RbLaTa2O7 (P4/mmm)
functional: ML-HSE06
electronic part of the relative permittivity (ε_el): 3.70

C26H26S2 (P-1)
functional: ML-r2SCAN
high-frequency dielectric constant ε_∞ (r2SCAN): 3.21

YSc2Sb7Au2O18 (P1)
functional: ML-r2SCAN
high-frequency dielectric constant ε_∞ (r2SCAN): 5.09

Sr3ZrSn3As10 (P2/m)
functional: ML-r2SCAN
electronic part of the relative permittivity (ε_el): 13.0

K2TlLaF8 (P2/m)
functional: ML-r2SCAN
high-frequency dielectric constant ε_∞ (r2SCAN): 2.38

Tl2MgUSe4 (P2/m)
functional: ML-HSE06
electronic part of the relative permittivity (ε_el): 7.35

AcRe2O8Br (P3c1)
functional: ML-r²SCANh
electronic part of the relative permittivity (ε_el): 2.88

LuSnAsO6 (P-31c)
functional: ML-r2SCAN
high-frequency dielectric constant ε_∞ (r2SCAN): 3.82

RaCdO2 (Pnma)
functional: ML-r2SCAN
high-frequency dielectric constant ε_∞ (r2SCAN): 4.81

MnH23C11N11O7 (P1)
functional: ML-r²SCAN and r²SCAN+rVV10
electronic part of the relative permittivity (ε_el): 2.61

Zn8In3Au3S16 (I-42m)
functional: ML-r2SCAN
electronic part of the relative permittivity (ε_el): 8.2

Be4Zn3Hg9S16 (C2)
functional: ML-r2SCAN
electronic part of the relative permittivity (ε_el): 7.08

YAg2AsSe2S2 (C2/c)
functional: ML-HSE06
electronic part of the relative permittivity (ε_el): 10.1

Tl2TiW3O12 (C2)
functional: ML-r2SCAN
electronic part of the relative permittivity (ε_el): 5.05

Ca16ZnCdBr2O17 (Cmm2)
functional: ML-r2SCAN
high-frequency dielectric constant ε_∞ (r2SCAN): 3.59

AgTeO3 (P21/c)
functional: ML-r²SCANh
electronic part of the relative permittivity (ε_el): 4.63

SmTiO3 (Pnma)
functional: ML-HSE06
electronic part of the relative permittivity (ε_el): 4.84

Tl3InGa2B2S8 (P1)
functional: ML-HSE06
electronic part of the relative permittivity (ε_el): 6.24

CaSr2CoO5 (I4/mcm)
functional: ML-r²SCAN+U and HSE06
electronic part of the relative permittivity (ε_el): 4.43

Rb2BiSbSe4 (P21/c)
functional: ML-r2SCAN
electronic part of the relative permittivity (ε_el): 6.89

BeZn4S5 (P3m1)
functional: ML-r2SCAN
electronic part of the relative permittivity (ε_el): 5.35

YZnCl3 (P63/mmc)
functional: ML-r²SCAN+U+rVV10 and HSE06
electronic part of the relative permittivity (ε_el): 3.71

Cs2SmReN4 (P21/m)
functional: ML-r2SCAN
high-frequency dielectric constant ε_∞ (r2SCAN): 4.63

SrSi2SN2O (Pbcn)
functional: ML-HSE06
electronic part of the relative permittivity (ε_el): 3.65